formula & symmetry & theory & remark & maximum zone-center phonon frequency (no LO-TO splitting) [cm-1] \\
\hline
Cd$_5$Te$_4$S & R3m & ML-r²SCAN+rVV10 & without LO-TO splitting & 261 \\
K$_2$TiGeSi$_2$O$_9$ & P2$_1$/m & ML-r²SCAN+U & without LO-TO splitting & 1116 \\